| compound | space group | functional | estimated band gap [eV] |
|---|---|---|---|
| AsCu2La2O2S | P4mm, #99 | ML-DFT-HSE06 | 0.00 |